According to ML-r2SCAN meta-GGA, tetragonal CsCu2AsO4 [I-42d, No. 122] has an effective mass (holes) of 4.4 m_e.
At the ML-r²SCAN+rVV10 level, Nd(NO3)(SO4)·3H2O [P21/m] shows an effective mass (holes) of 14.7 m_e.
According to ML-r2SCAN meta-GGA, P2S2O9 [Cmmm] has an effective mass (holes) of 2.51 m_e.
According to ML-r²SCAN+U+rVV10, monoclinic SrPbLaFeO6 [P21, No. 4] has an effective mass (holes) of 1.13 m_e.
According to ML-r²SCAN+U, post-perovskite NaCoF3 has an effective mass (holes) of 15.2 m_e.
At the ML-r2SCAN meta-GGA level, cubic Ca2CeSnO6 [Fm-3m, No. 225] shows an effective mass (holes) of 1.64 m_e.
According to ML-r2SCAN meta-GGA, tetragonal Ra3OsO7 [P4/mbm, No. 127] has an effective mass (holes) of 2.35 m_e.
According to ML-r2SCAN meta-GGA, orthorhombic Cs2LiPO4 [Cmc21, No. 36] has an effective mass (holes) of 8.2 m_e.
At the ML-r²SCAN+rVV10 level, monoclinic C5H6BrClN4 [C2/c, No. 15] shows an effective mass (holes) of 6.9 m_e.
At the ML-r²SCAN+U level, Ra2CoVO6 [I4/mmm] shows an effective mass (holes) of 2.28 m_e.
According to ML-r2SCAN meta-GGA, LiTl2CrF6 [P-3m1] has an effective mass (holes) of 12.8 m_e.
At the ML-r2SCAN meta-GGA level, tetragonal K3Tl2BiF12 [P4/mmm, No. 123] shows an effective mass (holes) of 2.63 m_e.
According to ML-r2SCAN meta-GGA, trigonal AgYSe2 [P-3m1, No. 164] has an effective mass (holes) of 0.50 m_e.
At the ML-r²SCAN+rVV10, averaged at 300 K level, tetragonal Mg3WO6 [I4/mmm, No. 139] shows an avg. m_h* of 1.93 m_e.
According to ML-r²SCAN+U, monoclinic CrTaMoO6 [C2/c, No. 15] has an effective mass (holes) of 2.75 m_e.
At the ML-r2SCAN meta-GGA level, monoclinic La2HgO4 [C2/m, No. 12] shows an effective mass (holes) of 4.1 m_e.
According to ML-r²SCAN+rVV10, orthorhombic NbIF8 [Pmmn, No. 59] has an effective mass (holes) of 9.6 m_e.
According to ML-r²SCAN+rVV10, averaged at 300 K, Dy3CdS2(BiH4)2Br4F [Pm] has an avg. m_h* of 0.96 m_e.
According to ML-r²SCAN+rVV10, Gd2Te3 [P-1] has an effective mass (holes) of 0.58 m_e.
According to ML-r2SCAN meta-GGA, Ca2LaNbO6 [Cmcm] has an effective mass (holes) of 2.38 m_e.
According to ML-r2SCAN meta-GGA, monoclinic BiBTe3 [P21/c, No. 14] has an effective mass (holes) of 0.58 m_e.
At the ML-r²SCAN+rVV10 level, monoclinic Al9Sb7Te3 [Cm, No. 8] shows an effective mass (holes) of 0.57 m_e.
According to ML-r2SCAN meta-GGA, Sr2Li4YHf2Zn2F23 [I-4] has an effective mass (holes) of 23.6 m_e.
At the ML-r2SCAN meta-GGA level, monoclinic Sr8SiGePtO14 [P21/c, No. 14] shows an effective mass (holes) of 7.4 m_e.
According to ML-r²SCAN+rVV10, rhombohedral HgSrBr2 [R-3m, No. 166] has an effective mass (holes) of 1.83 m_e.
According to ML-r²SCAN+rVV10, monoclinic C12H10CrO6 [P21, No. 4] has an effective mass (holes) of 29.9 m_e.
At the ML-r2SCAN meta-GGA level, triclinic Y6Ag8BiPS16 [P1, No. 1] shows an effective mass (holes) of 1.07 m_e.
At the ML-r2SCAN meta-GGA level, monoclinic Cs2KLaF6 [P21/c, No. 14] shows an effective mass (holes) of 14.9 m_e.
At the ML-r²SCAN+rVV10 level, NpICl3 [Pmma] shows an effective mass (holes) of 2.98 m_e.
At the ML-r2SCAN meta-GGA level, monoclinic Cs4Sc3F16 [P21/c, No. 14] shows an effective mass (holes) of 16.9 m_e.
At the ML-r²SCAN+rVV10 level, NaLiI6 [P-1] shows an effective mass (holes) of 1.31 m_e.
At the ML-r²SCAN+rVV10 level, triclinic C14H7N4O12Cs [P-1, No. 2] shows an effective mass (holes) of 14.0 m_e.